interface between Ti₀.₆Tb₀.₄O₁.₁N₀.₄₇ and GaN by ML-r2SCAN with hybrid band edges (remark: a learned potential made the glass; this method failed a lab check; 4f levels left out) → electron barrier 0.49 eV
C2/c Cu6Sn5(110) on P4/nmm LaSF(001) by ML-r2SCAN+rVV10 with HSE06 band edges (remark: this method failed a lab check) → electron barrier -0.11 eV
tetragonal digallium pentatelluride in I4/m by ML-HSE06, on the structure from r2SCANh → electronic permittivity in HSE06 12.3
interface between Ho₀.₇Ta₀.₃O₁.₈ and InAs by ML-r2SCAN with hybrid band edges (remark: a learned potential made the glass; this method failed a lab check; 4f levels left out) → electron barrier 3.24 eV
tetragonal Al₅HfP₄ in I4̄ by ML-PBEsol → bulk modulus 81 GPa
orthorhombic Au₂Ga₉V₃ in Immm by ML-r2SCAN → shear modulus 55 GPa
Fm3̄m Al (110)/P4₂/mnm GeO₂ (110) contact by ML-r2SCAN+rVV10 with HSE06 band edges (remark: this method failed a lab check) → electron barrier 0.25 eV
monoclinic CaIn₂MgO₈Rh₂ in Pm, at T = 300 K by ML-r2SCAN+U → isotopically pure lattice thermal conductivity 9.2 W/(m K)
Si/Si₁₋ₓGeₓ (x = 0.78125) heterostructure on a (110) Ge substrate by ML-HSE06 + spin-orbit coupling (remark: this method failed a lab check) → electron barrier from the first layer into the second 0.44 eV
La6Mn4GaSb8As in I4/mmm by ML-r2SCAN → shear modulus 35.6 GPa
Pm3̄m ScPt₃ (110)/R3̄m BaNiF₆ (112̄0) contact by ML-r2SCAN+rVV10 with HSE06 band edges (remark: this method failed a lab check) → electron barrier 0.46 eV
CdCO3 in P-1, (001) surface by ML-r2SCAN → ionization potential 6.82 eV
(320) orthorhombic AlTe₂Tl surface in Ama2 by ML-r2SCAN+rVV10 → surface energy 0.34 J/m²
amorphous Nb₀.₅₆B₀.₃₆Zr₀.₀₈Ox by ML-r2SCAN with HSE06's shift (remark: a learned potential made the glass; this method failed a lab check) → predicted Tauc gap 4.31 eV
monolayer SnSe supported on Rh (111) by ML-r2SCAN+rVV10 with HSE06 band edges (remark: this method failed a lab check) → electron barrier 0.58 eV
Al2CS in C2/m, neutral S vacancy, S-rich by ML-r2SCAN → defect formation energy 4.52 eV
Sr3Al2O6 in R-3 by ML-evGW0 → predicted band gap 6.33 eV
(101) tetragonal AlRh₅Sn₂ surface in I4/mcm by ML-r2SCAN → work function 4.59 eV
orthorhombic O₂Y₃Zn in Immm by ML-r2SCAN → bulk modulus 102 GPa
orthorhombic ordered Si₂.₅Ge₂.₅Ir₄Pt₃N₄ in Fmmm by ML-r2SCAN → predicted band gap 0.00 eV
P6₃/mmc Ho (101̄0)/Pmc2₁ AlGaN₂ (100) [wurtzite (11-20)] contact by ML-r2SCAN+rVV10 with HSE06 band edges (remark: this method failed a lab check; 4f levels left out) → electron barrier 1.86 eV
CaAs2 in I4122, Ca on As's site by ML-HSE06 (remark: further charges may be stable) → transition level above valence band (0/-1) 0.85 eV
Pnma GeS (001)/Fd3̄m Gd₂Ti₂O₇ (110) interface by ML-r2SCAN+rVV10 with HSE06 band edges (remark: 4f levels left out) → valence offset (film less substrate) 3.02 eV
Zn2MnN2 in R-3m, (11-20) surface by ML-r2SCAN → work function 4.31 eV